Estimates for ideal, clean interfaces

At the ML-r2SCAN+rVV10 level, a film of rhombohedral La2GeI2 (0001) on cubic GaP (110) shows a separation work of 0.2 J m-2. At the ML-r2SCAN+rVV10 level, a film of orthorhombic ZrTe5 (021) on cubic AgSbF6 (110) (remark: this method failed a lab check: work of separation) shows a separation work of 0.3 J m-2. According to ML-r2SCAN+rVV10, a film of cubic LaTe (100) on cubic TaN (100) has a separation work of 1.2 J m-2. According to ML-r2SCAN+rVV10, Cmcm InI(010) on Cmcm DyCl3(021) has a separation work of 0.3 J m-2. According to ML-r2SCAN+rVV10, a film of tetragonal WSi2 (110) on rhombohedral RbYS2 (10-11) (remark: this method failed a lab check: work of separation) has a separation work of 0.8 J m-2. According to ML-r2SCAN+rVV10, a film of cubic Pd (111) on tetragonal CuMnAs (001) has a separation work of 3.9 J m-2. According to ML-r2SCAN+rVV10, a film of hexagonal WC (10-10) on tetragonal Gd2BiO2 (103) has a separation work of 1.9 J m-2. At the ML-r2SCAN+rVV10 level, a film of tetragonal CoGa3 (111) on trigonal CaMg2As2 (10-11) (remark: this method failed a lab check: work of separation) shows a separation work of 1 J m-2. According to ML-r2SCAN+rVV10, Fd-3m YRh2(110) on Fm-3m CaF2(110) (remark: this method failed a lab check: work of separation) has a separation work of 1.2 J m-2. At the ML-r2SCAN+rVV10 level, P42/mnm CrO2(101) on P63/mmc Os(0001) shows a separation work of 2.6 J m-2. According to ML-r2SCAN+rVV10, a film of cubic Pd16S7 (110) on cubic ThGe (100) has a separation work of 2.8 J m-2. According to ML-r2SCAN+rVV10, a film of tetragonal TiSb2 (112) on cubic ZrMo2 (111) has a separation work of 3.9 J m-2. At the ML-r2SCAN+rVV10 level, a film of trigonal HfTe2 (0001) on cubic YPt3 (111) shows a separation work of 1.2 J m-2. At the ML-r2SCAN+rVV10 level, a film of cubic NbRh3 (111) on monoclinic NbSb2 (10-1) shows a separation work of 2.7 J m-2. According to ML-r2SCAN+rVV10, a film of cubic ZnSe (111)B on trigonal MgBr2 (0001) has a separation work of 0.3 J m-2. At the ML-r2SCAN+rVV10 level, a film of cubic LaMg3 (110) on hexagonal NbN (10-10) shows a separation work of 2.6 J m-2.